# Estimates from a network trained on simulations (not simulated directly)

With ML-r²SCAN, we obtain for Y2Si (Pbcn) a states at the Fermi level of 0.478 per eV per atom. With ML-r²SCAN, we obtain for La$_{5}$Zr (C2/m, monoclinic) a permittivity at 633 nm (ε2) of 24.0. Calculations on Na$_{5}$Cu$_{3}$S$_{2}$F$_{8}$ (Pm, monoclinic) with ML-r²SCAN yield a magnetisation of 0.025 T. Calculations on GaV$_{4}$Mn$_{5}$ (P4/mmm, tetragonal) with ML-r²SCAN yield a resistivity times mean free path of 16.8 ×10⁻¹⁶ Ω m². With ML-r²SCAN+rVV10 shifted to the HSE06 gap, we obtain for B$_{16}$H$_{19}$N$_{2}$Sb (P-1, triclinic) an onset of direct absorption at 1 per μm of 3.73 eV. With ML-r²SCAN, we obtain for Sr2TmBiO6 (C2/c) a hole polaron binding of 263 meV. Calculations on Ag$_{3}$InTiO$_{4}$ (P-43m, cubic) with ML-r²SCAN+rVV10 yield a distance to the next valence band of 0.567 eV. Calculations on TiCuBi (Pmma, orthorhombic) with ML-r²SCAN+rVV10 yield a magnetisation of 0.011 T. With ML-r²SCAN, we obtain for Nd$_{2}$SeO$_{6}$ (P2$_{1}$2$_{1}$2$_{1}$, orthorhombic) an elastic constant (C33) of 213 GPa. With ML-r²SCAN+rVV10, we obtain for Sr2AsTe4 (P21/m) an elastic constant (C13) of 22 GPa. With ML-r²SCAN, we obtain for BaAg$_{3}$As$_{2}$SF$_{13}$ (P4/nmm, tetragonal) a longitudinal sound speed of 3.22 km/s. Calculations on a nickel (111) coating on lanthanum oxyorthosilicate (100) (X1 oxyorthosilicate type) with ML-r²SCAN+rVV10 yield a spacing of 2.11 Å.